Approximate values: calculated results with some random noise added.

With approximate DFT-HSE06, the binding energy Eb for neutral pair from neutral constituents (isolated defects minus complex) for the complex formed by the O interstitial and a substitutional B impurity at the Si site in 4H-SiC (P6_3mc) (remark: B_Si–O_i can rearrange into a lower defect) is 2.37 eV.
The approximate PBE0 result for the trap level Et − Ev (+4/+2) of the complex formed by the N interstitial and the N interstitial in monoclinic HfO2 (P2_1/c) is about 1.54 eV.
Here the bulk-to-interface segregation energy ΔE_seg (Si0.5Ge0.5 bulk reference) for Tl in place of Ge or Si at the interface of Si0.5Ge0.5 on Si(110) (0.6×10¹⁴ per cm²) (remark: the alloy is an ordered stand-in) is given by approximate DFT-r2SCAN as 0.00 eV.
The approximate DFT-r2SCAN barrier to long-range migration in three dimensions for interstitial Al diffusion in cubic ordered Si0.5Ge0.5 (F-43m, ordered zinc-blende, +1 charge state) (remark: At the highest saddle the closed shell isn't the lowest electronic state; If the spin changes on the way, to 2 unpaired electrons, the barrier in r2SCAN could be as low as 1.22 eV) is about 1.40 eV.
Note that the approximate DFT-r2SCAN binding energy Eb for V_Al⁻² + H_i⁺¹ → (V_Al–H_i)⁻¹ (isolated defects minus complex) for the complex formed by the H interstitial and an Al-site vacancy in zinc-blende AlAs (remark: v_Al–H_i can rearrange into a lower defect; v_Al can rearrange into a lower defect) is about 2.08 eV.
We report the approximate DFT-r2SCAN conduction band lineup (AlAs measured from GaAs) for the interface of AlAs on GaAs(001) as 0.31 eV.
Q: What is the approximate DFT-r2SCAN migration barrier ΔEm in all three dimensions (upper limit) for interstitial W diffusion in tetragonal ordered In0.5Ga0.5As (P-4m2, ordered zinc-blende, +2 charge state, unpaired electrons: 2) (remark: The search reached its limit of time before it had tried every likely hop, so a lower path is likelier than usual; If the spin changes on the way, to 4 unpaired electrons, the barrier in HSE06 could be as low as 0.90 eV)? A: about 1.5 eV.
The value we adopt for the approximate DFT-r2SCAN Ea for diffusion of migration of the Cr_Ta–V_Ta pair in cubic Ta (Im-3m, bcc) is 3.9 eV.
In the case of the 2D heterostructure SnO/CH, the conduction band lineup (SnO measured from CH) from approximate r²SCAN+rVV10 with HSE06 band edges is -1.41 eV.
If you need the migration energy in the (0 0 1) plane for Ta migration by the interstitial mechanism in BeO (P63mc, wurtzite, charge +2, unpaired electrons: 1), approximate DFT-r2SCAN gives 2.21 eV.
For the complex formed by a Ga-site vacancy and a substitutional Li impurity at the Zn site in monoclinic indium gallium zinc oxide InGaZnO4 (P2/m, modeled as an ordered alloy) (remark: Li_Zn–v_Ga(-3) can rearrange into a lower defect; Li_Zn–v_Ga can rearrange into a lower defect; v_Ga(-2) can rearrange into a lower defect; v_Ga can rearrange into a lower defect), we find the approximate DFT-r2SCAN binding energy Eb for Li_Zn⁻¹ + V_Ga⁻² → (Li_Zn–V_Ga)⁻³ (isolated defects minus complex) to be about -0.3 eV.
The approximate DFT-HSE06 data give the binding energy Eb for neutral pair from neutral constituents (isolated defects minus complex) for the complex formed by a substitutional C impurity at the As site and a substitutional C impurity at the As site in CuAu-I ordered In0.5Ga0.5As (P-4m2, modeled as an ordered alloy) (remark: the host may rearrange around C_As–C_As(0)) as 0.0 eV.
Going by approximate r²SCAN+rVV10 with HSE06 band edges, the conduction band lineup (ZrS3 measured from PtTeSe) for the 2D heterostructure ZrS3/PtTeSe should be -0.19 eV.
Checked the approximate DFT-HSE06 bulk-to-interface segregation energy ΔE_seg (Si0.5Ge0.5 bulk reference) for In in place of Ge or Si at the interface of Si0.5Ge0.5 on Si(001) (1.69×10¹⁴ per cm²) (remark: the alloy is an ordered stand-in) and got 0.12 eV.
Estimated binding energy Eb for neutral pair from neutral constituents (isolated defects minus complex) for As on Si's site next to interstitial O in α-quartz SiO2 (P3221) (approximate DFT-HSE06): about 2.6 eV.
Estimated interface separation energy for a hexagonal Tm(0001)/hexagonal Hf(0001) junction (approximate r²SCAN+rVV10): 3.05 J/m².
Within approximate r²SCAN with HSE06 band edges, the EF − Ev at the interface for TiSe on β-Ga2O3(100) (remark: this method failed its lab check) comes to about 4.32 eV.
We consider Al migration by the interstitial mechanism in HfO2 (P21/c, monoclinic, charge +3), for which the approximate DFT-r2SCAN migration energy in the (1 0 0) plane is about 2.58 eV.
